| compound | space group | functional | electron band mass [m0] |
|---|---|---|---|
| Rb2CdGe | Cmcm | ML-r²SCAN | 0.5 |
| C16H11BrN2OV2 | P-1 | ML-r2SCAN+rVV10 | 13 |
| In2CaSe4 | C2/m | ML-r2SCAN+rVV10 | 0.23 |
| AgMg3F7 | Cmcm | ML-r²SCAN | 0.6 |
| ZnYRbS3 | Cmcm | ML-r2SCAN+rVV10 | 0.7 |
| PtO2Cl2 | P-1 | ML-r2SCAN+rVV10 | 1.9 |
| C12H11BrO4 | P6_322 | ML-r²SCAN | 7 |
| SrZrP2O8 | C2/m | ML-r²SCAN | 2.0 |
| VBaO4 | C2/m | ML-r2SCAN+U | 6 |
| AgMgAs | I-4c2 | ML-r²SCAN | 0.10 |
| C12H14N4O6Co | P-1 | ML-r2SCAN+rVV10 | 7 |
| As2CoTiO6 | R3 | ML-r2SCAN+U | 9 |
| PbHgSe6 | Aea2 | ML-r2SCAN+rVV10 | 0.4 |
| RhYCl6 | R-3 | ML-r²SCAN | 2.7 |
| LaRbGe2O6 | C2/c | ML-r²SCAN | 0.5 |
| InK4I5 | I4 | ML-r2SCAN+rVV10 | 0.6 |